Surrogate-model predictions

ML-HSE gives B on Si's site next to a vacancy of Si in β-Si3N4 (P63/m) (remark: shallow levels aren't counted) a transition level above valence band (+1/0) of 0.4 eV.
ML-estimated HSE predicts that the Co_i-V_S complex in 2H-MoS2 (remark: shallow levels aren't counted) has a transition level above valence band (+1/0) of 0.17 eV.
ML-predicted HSE gives the Hf_Al-Be_La complex in rhombohedral LaAlO3 (remark: shallow levels aren't counted) a transition level above valence band (0/-2) of 4.96 eV.
ML-HSE gives the W_In-Ag_In complex in bixbyite In2O3 (Ia-3) (remark: shallow levels aren't counted) a transition level above valence band (+3/+2) of 0.11 eV.